Properties predicted by machine learning for known or invented materials (not calculations):

Within ML-r2SCAN shifted to the HSE06 gap, rhombohedral ZnGa$_{2}$TiO$_{6}$ (space group R3) is found to have an estimated absorption onset energy minus bandgap of 0.11 eV.
Within ML-r2SCAN shifted to the HSE06 gap, RbLuF4 (space group P21/m) is found to have an estimated absorption onset energy minus bandgap of 0.22 eV.
orthorhombic Ca$_{3}$SnSe$_{4}$ (space group Cmmm) was studied in ML-r2SCAN+rVV10 shifted to the HSE06 gap, where its estimated absorption onset energy minus bandgap equals 0.22 eV.
orthorhombic S$_{2}$O$_{6}$Cl$_{2}$F$_{2}$ (space group P2$_{1}$2$_{1}$2$_{1}$) was studied in ML-r2SCAN+rVV10 shifted to the HSE06 gap, where its estimated absorption onset energy minus bandgap equals 0.05 eV.